{"compound": "PtPd2Fe", "space_group": "P4/mmm", "method": "ML-r²SCAN", "minimum plasma frequency [eV]": 5.56}
{"compound": "C9H10As2OU", "space_group": "P21", "method": "ML-r²SCAN+rVV10 shifted to the HSE06 gap", "estimated onset–gap separation (E_onset − E_gap) [eV]": 0.063}
{"compound": "NiCa5O6", "space_group": "C2/m", "method": "ML-r²SCAN+U", "maximum local magnetic moment [Bohr magnetons]": 1.74}
{"compound": "SnBiBaKO6", "space_group": "F-43m", "method": "ML-r²SCAN+rVV10", "imaginary part of the dielectric constant due to interband transitions at 5 eV": 1.90}
{"compound": "Pd6LaGe6", "space_group": "Immm", "method": "ML-r²SCAN", "cell volume per atom [Å3/atom]": 16.9}
{"compound": "MnTi3B8", "space_group": "P6/mmm", "method": "ML-r²SCAN", "imaginary part of the dielectric constant due to interband transitions at 1.5 eV": 27.3}
{"compound": "CrSbMoO6", "space_group": "C2/c", "method": "ML-r²SCAN+U", "elastic constant C66 [GPa]": 128.6}
{"compound": "SrLaMg6Ge10Pt3", "space_group": "Pm", "method": "ML-r²SCAN", "reflectivity at 550 nm [%]": 50.8}